| compound | symmetry | method | result |
|---|---|---|---|
| Ba2Ra5Sr3Si5O20 | P21 | ML-HSE06 | predicted band gap 5.82 eV |
| c-BN (001)–CuGa2 interface | - | ML-r²SCAN | interface energy 4.31 J/m² |
| CaIn4Sn | Cmcm | ML-r²SCAN | plasma frequency 5.61 eV |
| IrRuY2NaH12 | R3m, no. 160 | ML-HSE06 | predicted band gap 3.72 eV |